Estimates, from a fitted model

Columns: ML-estimated incompressibility [GPa]; ML-estimated Debye temperature [K]; ML-estimated thermal conductivity [W/(m K)]
FeSi6, 130, 670, 9
NaCr4InO8, 180, 520, 5.2
ZrTa2TiMo2O15, 76, 360, 2.6
TmPdAl, 110, 250, 21
TiOF, 130, 530, 3.2
Mg0.83Fe2.17O4, 180, 610, 10
Hf2Ho, 75, 210, 14
Zn2H6Fe, 73, 460, 2.2
CeAs6O17, 52, 380, 4.0
Te2O3, 48, 250, 2.9
LaY2Gd3Sn3O15, 160, 430, 1.9
ZnIn2O4, 170, 430, 12
Ti3TaFe8, 200, 460, 14
CoNi2O3, 180, 550, 14
GdZn0.2Co0.8O2.968, 180, 430, 3.5
YbP2H10Se6N3O11, 26, 260, 1.4